Formula & Space group & Theory & Birefringence Δn at 589 nm \\
\hline
Mn2NbO4 & I41/amd & ML-r²SCAN+U shifted to the HSE06 gap & 0.39 \\
F$_2$Mg & P-62m, No. 189 & ML-r²SCAN shifted to the HSE06 gap & 0.0075 \\
Be$_2$CsH$_5$ & C2, No. 5 & ML-r²SCAN shifted to the HSE06 gap & 0.034 \\
Rb2CdBr4 & Pnma & ML-r²SCAN+rVV10 shifted to the HSE06 gap & 0.030 \\
LaZr3F15 & R3m & ML-r²SCAN shifted to the HSE06 gap & 0.0110 \\
Ge$_2$HfO$_6$ & C2/c, No. 15 & ML-r²SCAN shifted to the HSE06 gap & 0.043 \\
BaBeGa$_4$Mn$_2$O$_{12}$ & P-42c, No. 112 & ML-r²SCAN+U shifted to the HSE06 gap & 0.050 \\
AgCaLaS$_3$ & C2/m, No. 12 & ML-r²SCAN+rVV10 shifted to the HSE06 gap & 0.067 \\
O$_8$Sr$_2$Ti$_3$ & C2/m, No. 12 & ML-r²SCAN shifted to the HSE06 gap & 0.130 \\
O$_4$PSi & P-1, No. 2 & ML-r²SCAN shifted to the HSE06 gap & 0.041 \\
Cl$_9$Fe$_2$Tl$_3$ & P3m1, No. 156 & ML-r²SCAN+rVV10 shifted to the HSE06 gap & 0.0217 \\
CuScPbS3 & Cmcm & ML-r²SCAN shifted to the HSE06 gap & 0.130 \\
O$_8$Te$_3$V$_2$ & C2/c, No. 15 & ML-r²SCAN+U shifted to the HSE06 gap & 0.217 \\
Br$_4$FrPbTl & I4mm, No. 107 & ML-r²SCAN+rVV10 shifted to the HSE06 gap & 0.108 \\
Sb$_2$Te$_3$ & Cc, No. 9 & ML-r²SCAN+rVV10 shifted to the HSE06 gap & 1.19 \\
Br$_2$ClNa$_7$O$_2$ & I4/mmm, No. 139 & ML-r²SCAN shifted to the HSE06 gap & 0.0037 \\
Br$_8$K$_6$Ni & Fm-3m, No. 225 & ML-r²SCAN+U+rVV10 shifted to the HSE06 gap & 0.0031 \\
Cl$_8$Hg$_2$Sc & Cm, No. 8 & ML-r²SCAN+U+rVV10 shifted to the HSE06 gap & 0.50 \\
B$_4$BiFe$_3$O$_{12}$ & R32, No. 155 & ML-r²SCAN+U shifted to the HSE06 gap & 0.091 \\
Ca$_2$F$_8$LuNa & I422, No. 97 & ML-r²SCAN shifted to the HSE06 gap & 0.0030 \\
AsCaH$_2$La & Cmcm, No. 63 & ML-r²SCAN shifted to the HSE06 gap & 0.46 \\
Cd$_2$Hg$_2$Se$_6$Si & Cc, No. 9 & ML-r²SCAN shifted to the HSE06 gap & 0.118 \\
BiF$_5$In$_2$O$_2$ & Pnma, No. 62 & ML-r²SCAN+rVV10 shifted to the HSE06 gap & 0.042 \\
C$_{10}$H$_6$CuN$_6$O$_8$ & P-1, No. 2 & ML-r²SCAN+rVV10 shifted to the HSE06 gap & 0.39 \\